Crystal & Method & Interface energy [J/m²] \\
\hline
Hf₂Ga₃ on a CdS(101̄0) substrate & ML-r2SCAN & 0.18 \\
Sb on AlN(0001) & ML-r2SCAN & 1.91 \\
NbB2 on SiGe(001) & ML-r2SCAN & 1.47 \\
LaZn₄ on a SiGe(110) substrate & ML-r2SCAN & 0.38 \\